| Formula | Space group | Case | Functional | Remark | Result |
|---|---|---|---|---|---|
| PrCrRuO6 | #2 | - | ML-r2SCAN+U | - | hole mass 5.4 m_e |
| Zr3O3N2 | #63 | Zr vacancy migration, ion charge: 3, path: the easiest | ML-HSE06 on a learned potential's paths | - | migration barrier 2.38 eV |
| ZrPt2ZnAu4(113) surface | #123 | - | ML-GGA-PBEsol | - | work function 4.85 eV |
| La5B3P5Ir5Ru2(116) surface | #115 | - | ML-r²SCAN | - | work function 3.66 eV |
| R-3 Ba2BiSbO6(01-12) on P-4m2 InGaAs2(100) [zincblende (110)] | - | - | ML-r2SCAN+rVV10 | this method failed a lab check | work of separation 0.79 J/m² |
| Ni3Pt4(107) surface | #139 | - | ML-r²SCAN | - | work function 5.14 eV |
| ordered K0.5Na0.5Y6O6(02-21) surface | #148 | - | ML-r²SCAN | - | surface energy 0.86 J/m² |
| Y2PtZn(011) surface | #38 | - | ML-r2SCAN+D4 | - | work function 3.17 eV |
| amorphous Sb60La31Ti9 oxide | - | - | an ML model of a learned potential | - | density 5.06 g/cm³ |
| KNbO3/NaNb0.25Ta0.75O3 heterostructure (substrate: SrTiO3(001)) | - | - | an ML model of a dielectric-dependent hybrid + spin-orbit coupling | this method failed a lab check | electron barrier from the first layer into the second 0.88 eV |
| Ag(001) on top of orthorhombic perovskite-structured YAlO3(001) | - | - | ML-r2SCAN+rVV10 | this method failed a lab check | work of separation 0.90 J/m² |
| MoPtPd4 | #10 | - | ML-r²SCAN | - | formation energy -0.09 eV per atom |